Rough figures, taken from calculations and perturbed at random

At the approximate HSE06 hybrid DFT level, lanthanum hopping between interstitial positions in corundum Al₂O₃ (3+ charge state) (remark: r2SCAN's barrier changed by -0.49 eV from the smaller supercell to the larger, so it may not be converged in the cell's size; In r2SCAN a form with the displaced host atom further from the guest, or the host further rearranged, lies up to 0.6 eV below the lowest compact form) shows a barrier to long-range migration in three dimensions of 4.34 eV.

According to approximate r2SCAN meta-GGA, vacancy-assisted diffusion of substitutional sodium on zinc sites in zinc-blende ZnSe (3- charge state) (remark: The guest and the vacancy have formal charges of one sign, so they may repel, and be kept together only by the definition; In r2SCAN a form with the empty site further from the guest, or the host further rearranged, lies up to 0.2 eV below the lowest compact form; The r2SCAN search in 128 sites also met a path whose top is at only about 1.0 eV) has a barrier to long-range migration in three dimensions of 1.08 eV.

According to approximate HSE06 hybrid DFT, the gallium–vacancy pair (Ga(Si)–Va(Si)) in diamond cubic Si in #227 has an E_bind for EF at midgap (isolated defects minus complex) of 0.93 eV.

At the approximate HSE06 hybrid DFT level, Ca on Hf's site next to S on O's site in monoclinic HfO2 in P21/c shows an E_bind for (Ca(Hf)-S(O))⁰ from Ca(Hf)²⁻ + S(O)²⁺ (isolated defects minus complex) of 1.61 eV.

According to approximate HSE06 hybrid DFT, the scandium-vacancy pair (Sc(Ga)–Va(N)) in wurtzite GaN has an E_bind for (Sc(Ga)-Va(N))¹⁺ from Sc(Ga)⁰ + Va(N)¹⁺ (isolated defects minus complex) of -0.43 eV.

At the approximate HSE06 hybrid DFT level, the oxygen-yttrium pair (O(N)–Y(Al)) in w-AlN shows a transition level (1+/1-) below Ec of 0.45 eV.

At the approximate HSE06 hybrid DFT level, Ga on Si's site next to interstitial C in 4H-SiC in P63mc shows an E_bind for (Ga(Si)-Cᵢ)⁰ from Ga(Si)¹⁻ + Cᵢ¹⁺ (isolated defects minus complex) of 1.05 eV.

According to approximate HSE06 hybrid DFT, La on Hf's site next to Y on Zr's site in HfZrO4 in Pc (an ordered alloy) (remark: the host may rearrange around La_Hf–Y_Zr(+1); the host may rearrange around La_Hf(+1)) has an E_bind for (La(Hf)-Y(Zr))¹⁺ from La(Hf)¹⁺ + Y(Zr)⁰ (isolated defects minus complex) of 0.61 eV.

At the approximate HSE06 hybrid DFT level, antimony hopping between interstitial positions in anatase TiO₂ (5+ charge state) (remark: In r2SCAN a form with the displaced host atom further from the guest, or the host further rearranged, lies up to 0.4 eV below the lowest compact form) shows a barrier to long-range migration in three dimensions of 1.92 eV.

At the approximate HSE06 hybrid DFT level, Ag migration by the interstitial mechanism in ZrO2 in P21/c (monoclinic, charge +2, unpaired electrons: 1) shows a barrier to long-range migration in three dimensions of 2.77 eV.

According to approximate HSE06 hybrid DFT, O on N's site next to a vacancy of B in BN in F-43m has an E_bind for neutral pair from neutral constituents (isolated defects minus complex) of 5.88 eV.

At the approximate HSE06 hybrid DFT level, B on C's site next to S on C's site in C in Fd-3m shows a donor level (1+/0) below Ec of 1.76 eV.